These calculated values have been blurred a little, so none is exact

approximate r²SCAN run on monoclinic hafnium(IV) oxide (P21/c), diffusion of interstitial Br, singly positive finished: ΔE_m for migration in the (1 0 0) plane = 1.25 eV